ML-r2SCAN meta-GGA gives Au<sub>3</sub>Cu<sub>8</sub>ZrMg<sub>2</sub>S<sub>4</sub> (No. 216) an absorptive part of the interband relative permittivity at 3 eV of 11.2.